Surrogate-model predictions

garnet YAG, Hf interstitial migration, q=+2 | ML-predicted DFT (r2SCAN) | migration barrier 1.37 eV
SiC [F-43m], S migration by the interstitial mechanism, 3C, charge -2 | ML-predicted DFT (r2SCAN) | migration barrier 1.9 eV
bixbyite scandium oxide, Fe interstitial migration, q=+3 | estimated DFT (r2SCAN) | migration barrier 1.66 eV
CoSi2 [Fm-3m], As migration by the vacancy mechanism, fluorite-type, on Co's site, paired with a vacancy of Co | estimated DFT (r2SCAN) | migration barrier 2.88 eV
rhombohedral yttrium oxyfluoride, Zr interstitial migration, q=+2 | estimated hybrid DFT (HSE06) | migration barrier 1.92 eV
corundum alumina, W interstitial migration, q=0 | ML-DFT (r2SCAN) | migration barrier 2.6 eV
rutile germanium dioxide, As interstitial migration, q=+1 | ML-estimated DFT (r2SCAN) | migration barrier 0.77 eV
titanium nitride, migration of the Zn(N)–V(N) pair | surrogate DFT (r2SCAN) | migration barrier 3.53 eV
rhombohedral lanthanum aluminate, Fe interstitial migration, q=+1 | surrogate DFT (r2SCAN) | migration barrier 1.85 eV
silicon, vanadium interstitial migration, q=+1 | surrogate DFT (r2SCAN) | migration barrier 1.19 eV
bixbyite indium oxide, Ta interstitial migration, q=+2 | ML-predicted hybrid DFT (HSE06) | migration barrier 1.74 eV
cadmium telluride, La interstitial migration, q=+3 | ML-estimated DFT (r2SCAN) | migration barrier 1.1 eV
wurtzite beryllium oxide, C interstitial migration, q=+2 | ML-predicted DFT (r2SCAN) | migration barrier 1.93 eV
β-silicon nitride, Zn interstitial migration, q=+2 | surrogate DFT (r2SCAN) | migration barrier 0.04 eV
Si2N2O [Cmc21], Mn migration by the interstitial mechanism, orthorhombic, charge 0 | ML-predicted DFT (r2SCAN) | migration barrier 0.45 eV
anatase titanium dioxide, migration of the Ca(Ti)–V(Ti) pair, q=-6 | surrogate hybrid DFT (HSE06) | migration barrier 2.17 eV
bixbyite yttrium oxide, migration of the As(O)–V(O) pair, q=-1 | ML-hybrid DFT (HSE06) | migration barrier 3.02 eV
ZnSe [F-43m], Mo migration by the interstitial mechanism, zinc-blende, charge +2 | ML-estimated DFT (r2SCAN) | migration barrier 0.97 eV
ZrSiO4 [I41/amd], Ge migration by the interstitial mechanism, zircon-type, charge +4 | ML-DFT (r2SCAN) | migration barrier 1.23 eV
AlN [P63mc], Pd migration by the interstitial mechanism, wurtzite, charge +2 | ML-estimated DFT (r2SCAN) | migration barrier 1.49 eV
Ti [P63/mmc], N migration by the vacancy mechanism, hcp, on Ti's site, paired with a vacancy of Ti | ML-predicted DFT (r2SCAN) | migration barrier 1.49 eV
fluorite-type nickel disilicide, migration of the Zn(Si)–V(Si) pair | surrogate DFT (r2SCAN) | migration barrier 1.83 eV
monoclinic zirconia, Mn interstitial migration, q=0 | estimated DFT (r2SCAN) | migration barrier 2.35 eV